Machine-learning estimates for real and hypothetical materials (not simulated directly)

compound, space group, method, elastic constant (C66) [GPa]
tetragonal Al3Ge, I4/mcm, ML-r2SCAN, 23.0
monoclinic CoSr2S3Cl, P21/m, ML-r2SCAN+U, 23.3
monoclinic AgCo3GaZn5Nb6, C2, ML-r2SCAN, 76.8
monoclinic SrYGe2P2Pt4, Pm, ML-r2SCAN, 38.1
monoclinic Au2LaKSb2, C2/m, ML-r2SCAN, 35.3
tetragonal CoAgS2, I-42d, ML-r2SCAN and HSE06, 27.1
tetragonal Rh5Ru4Mn2Ti5Ta2, P4/mmm, ML-r2SCAN, 96.6
orthorhombic Pd2IrSc3, Cmmm, ML-r2SCAN, 33.2
monoclinic Cu2Ni5Mg4, P2/m, ML-r2SCAN, 62.1
triclinic TiAg2SrSe3S, P1, ML-r2SCAN+rVV10, 17.3
tetragonal AlFeTaSc, P4mm, ML-r2SCAN, 86.4
monoclinic TlH2AsO4, P21/c, ML-r2SCAN, 12.4
LaNb2SbRh, P4/m, ML-r2SCAN, 44.6
HfZn16IrPd3, C2/m, ML-r2SCAN, 52.7
monoclinic Nb2HfSe4, C2/m, ML-r2SCAN+rVV10, 51.3
monoclinic In2MnAg2Se6, P21, ML-r2SCAN, 13.1
monoclinic NiCuP4O12, C2, ML-r2SCAN+U and HSE06, 42.5
orthorhombic Zn2RhMo, Pmma, ML-r2SCAN, 96.9
orthorhombic IrNi2S4, Imma, ML-r2SCAN, 46.6
monoclinic ThLiNaS3, P21/m, ML-r2SCAN+rVV10, 21.9
triclinic C7H11NO4S, P-1, ML-r2SCAN+rVV10, 8.0
tetragonal AlPt9Zr2, P4/mmm, ML-r2SCAN, 122.0
tetragonal Ga3Pt4TiY2, P-4m2, ML-r2SCAN, 63.1
tetragonal Mn5AsB2, I4/mcm, ML-r2SCAN, 113.9
tetragonal TiPd3La2Si4, P-4m2, ML-r2SCAN, 46.4
Sc6N2Sb3, I4/mmm, ML-r2SCAN, 77.1
V8Cr3Co6B4, I4/mcm, ML-r2SCAN, 146.6
monoclinic MnNi2F8, C2/m, ML-r2SCAN+U, 29.3
tetragonal GaNaGeSe4, I-4, ML-r2SCAN+rVV10, 9.3
Pt2AgGa, P4/mmm, ML-r2SCAN, 53.4
Cu2AuAlTe4, I-42m, ML-r2SCAN, 20.1
orthorhombic ZnCd2Sb2, Cmc21, ML-r2SCAN+rVV10, 21.0